Learned estimates of DFT results (not first-principles results)

formula	symmetry	system	functional	remark	result
glassy 34.2Al2O3·37.6GeO2·18.8WO3·9.4TiO2	-	-	ML-r2SCAN+rVV10	a learned potential made the glass	Young's modulus 89 GPa
Cu5V2O8	P-1	Ni on V's site, in the growth that favours it most	ML-r2SCAN with HSE06 band edges	further charges may be stable	E_form (EF at midgap) 1.40 eV
Si1−xGex (x = 0.71875)–Ge heterointerface, strained to Si0.25Ge0.75 (110)	-	-	ML-HSE06 + spin-orbit coupling	this method failed a lab check	VBM of Si0.28125Ge0.71875 relative to Ge -0.29 eV
SrSnxTi1−xO3 (x = 0.75)–BaxSr1−xTiO3 (x = 0.5) heterointerface, strained to K0.5Na0.5Nb0.5Sb0.5O3 (001)	-	-	an ML model of a dielectric-dependent hybrid + spin-orbit coupling	this method failed a lab check	VBM of SrSn0.75Ti0.25O3 relative to Ba0.5Sr0.5TiO3 -0.77 eV
InGaP2 with an a-MgO0.73N0.18 overlayer	-	-	ML-r2SCAN with hybrid band edges	a learned potential made the glass; this method failed a lab check	electron injection barrier 0.70 eV
SrLaMnRuO6	Pc, no. 7	-	ML-r2SCAN+rVV10	-	formation energy per atom -2.59 eV per atom
Cu4Ir	P2_13, no. 198	(210)-oriented surface	ML-r²SCAN	-	E_vac − EF 4.76 eV
CdTe	F-43m, no. 216	H interstitial	an ML model of the study of a defect (r2SCAN, against HSE06's band edges)	further charges may be stable	defect formation energy at mid-gap under the most favorable growth conditions 1.86 eV